1. Cu2HfTe3 (No. 11): ML-r2SCAN and r2SCAN+rVV10 static dielectric constant 15.8
2. ordered Ge0.1875Si0.8125 (No. 1): ML-r2SCAN static dielectric constant 12.1
3. CsLaSe2 (No. 166): ML-r2SCAN and PBEsol static dielectric constant 13.1
4. KGe2(BO3)F2 (P-3m1): ML-r2SCAN static dielectric constant 6.16